However they are worded, all statements below give machine-learned estimates of the named method's results, not calculations or measurements. Some random noise has been added.

System: Au_{i}–S_{O} in anatase titanium(IV) oxide; functional: ML-HSE06; binding energy (positive if they attract) (between neutral defects): about 0.4 eV.
Within the ML-HSE06 approximation, the E$_b$ (> 0 is attractive) for neutral pair from neutral constituents for the $\mathrm{B_{Si}}$-$\mathrm{As_{N}}$ associate in beta-Si$_3$N$_4$ takes the value about 1.7 eV.
The E_bind (energy cost of separating the pair) for neutral pair from neutral constituents for Ca on the Sr site adjacent to Bi on the Sr site in tetragonal SrTiO3 (I4/mcm, no. 140), according to ML-HSE06, is 0.5 eV.
Modelling carbon incorporated on the zirconium sublattice paired with an interstitial tantalum atom (C_{Zr}–Ta_{i}) in monoclinic zirconium(IV) oxide (P21/c) with ML-HSE06, one finds that the complex binding energy (neutral pair from neutral constituents, positive = bound) is 4.3 eV.
The ML-HSE06 value of the binding energy (positive if they attract) (between neutral defects) for Ni on B's site next to W on B's site in cubic BAs (F-43m) is 1.2 eV.
Turning to interstitial Ta complexed with Be at the Ga position in wurtzite GaN (P63mc), the ML-HSE06 binding energy (positive if they attract) (between neutral defects) amounts to 5.27 eV.
In this work, the binding energy (positive if they attract) (between neutral defects) for the N_{O}–Ni_{La} pair in A-lanthana at the ML-HSE06 level is 0.14 eV.
For a pair made of Zr substituting for Zn and an interstitial Ag atom in ZnTe, the binding energy for neutral defects (positive = bound) at the ML-HSE06 level of theory is about 0.3 eV.
The ML-HSE06 result for the E_b for neutral defects (> 0 is attractive) of a Cr–C defect pair (Cr_i–C_Cu) in cuprite Cu2O is 3.1 eV.
The ML-HSE06 data give the binding energy (positive if they attract) (between neutral defects) for W on Ga's site next to interstitial B in wurtzite GaN (P63mc) as about 0.29 eV.
The binding energy (positive if they attract) (between neutral defects) for a F–Te defect pair (F_P–Te_P) in zinc-blende InP (F-43m, #216), according to ML-HSE06, is 1.0 eV.
The complex binding energy (positive means attraction) for neutral pair from neutral constituents that ML-HSE06 assigns to the nitrogen–arsenic complex (N_i–As_O) in monoclinic gallium(III) oxide is about 1.4 eV.
If you need the E_bind for neutral defects (> 0 is attractive) for a pair made of Sc in an interstitial position and an O-site vacancy in C-type yttrium(III) oxide, ML-HSE06 gives 1.36 eV.
With ML-HSE06, the binding energy for neutral pair from neutral constituents (positive = bound) for the Be–Mn complex (Be_Ge–Mn_Ge) in α-quartz GeO2 is 2.6 eV.
